Calculated results with some random noise added

α-Al2O3, O vacancy and the Si-on-Al substitution on neighbouring sites by approximate HSE06 (remark: Si_Al–v_O can rearrange into a lower defect) -> transition level above valence band (+2/+1) 3.5 eV
β-Si3N4, O interstitial beside a Si vacancy by approximate HSE06 (remark: v_Si–O_i(-4) may not be converged; v_Si–O_i can rearrange into a lower defect; v_Si can rearrange into a lower defect; the host may rearrange around O_i(-2)) -> energy lowering upon pairing, v_Si(-2) + O_i(-2) → v_Si–O_i(-4) 0.07 eV
3C-SiC, Si vacancy as a nearest neighbour of one C atom in place of a host Si atom by approximate HSE06 (remark: C_Si–v_Si can rearrange into a lower defect; v_Si can rearrange into a lower defect) -> energy gain upon C_Si(0) + v_Si(0) → C_Si–v_Si(0) 0.61 eV
hexagonal GaN, C in place of one N atom paired with Li substituting for Ga by approximate HSE06 (remark: C_N–Li_Ga can rearrange into a lower defect) -> binding energy (positive if they attract) (C_N(+1) + Li_Ga(0) → C_N–Li_Ga(+1)) 3.41 eV
Si2N2O in Cmc21, interstitial Ag atoms in charge state 0, orthorhombic, unpaired electrons: 1 by approximate HSE06 -> diffusion barrier (along [0 0 1]) 0.6 eV
HfZrO4 in Pc, nearest-neighbour pair of Al on the Zr sublattice and Ta substituting for Hf, an ordered alloy by approximate HSE06 (remark: some electrons of Al_Zr–Ta_Hf(-4) may be the host's own; some electrons of Al_Zr–Ta_Hf(-5) may be the host's own; Al_Zr–Ta_Hf(-5) may not be converged) -> transition level below conduction band (-4/-5) 0.4 eV
α-quartz SiO2, boron in place of one silicon atom beside an aluminum atom occupying a silicon site by approximate HSE06 -> binding energy evaluated at the conduction band's bottom -1.14 eV
C in Fd-3m, interstitial sulfur diffusion, diamond-cubic, charge 0 by approximate HSE06 -> hopping barrier for long-range diffusion (in all three dimensions) 3.64 eV
CaF2 in Fm-3m, H atom at an interstitial site beside a H atom at an interstitial site by approximate HSE06 -> binding energy (positive if they attract) (H_i(-1) + H_i(+1) → H_i–H_i(0)) 3.75 eV
zinc-blende AlAs, Be_Al-C_As complex by approximate HSE06 -> fixed-charge binding energy (q = -1) -0.31 eV
ZrSiO4 in I41/amd, aluminum migration by the interstitial mechanism, zircon-type, charge +3 by approximate r2SCAN -> migration energy (along [0 0 1]) 0.39 eV
zinc-blende GaAs, single Si atom replacing Ga immediately neighbouring Mg on the Ga sublattice by approximate HSE06 -> complex binding energy with E_F at mid-gap 0.05 eV